Predictions of a model fitted to DFT (not calculations)

compound	symmetry	system	theory	remark	result
bilayer Ga2SiI2	-	-	ML-r2SCAN+rVV10	this method failed a lab check	interlayer separation energy 0.225 J/m^2
AgCd₂AlO₄	I4̄2m	vanadium incorporated on the Al sublattice	ML-DD-RSH-CAM	further charges may be stable	E(0/+) - E_VBM 1.87 eV
Cu2Au6Pt	C2/m	-	ML-DFT (r2SCAN)	-	ωp 6.64 eV
Be3MgSe4	P4/mmm	(111) surface, from the bulk band edges	ML-hybrid DFT (HSE06)	-	ionization potential 5.91 eV
Ac₂ScAlO₆	P2₁	-	ML-DFT (r2SCAN)	without LO-TO splitting	highest optical phonon frequency at Γ 722 cm-1
Sb₂O₂BrCl	P4mm	point defect V_Cl	ML-hybrid DFT (HSE06)	further charges may be stable	E(-/0) - E_VBM 2.31 eV
K₂ScCeSe₄	P2/m	-	ML-r2SCAN+rVV10	-	hole mass 33 mₑ
Mn₆AlGe	P4/mmm	-	ML-DFT (r2SCAN)	-	ωp 3.08 eV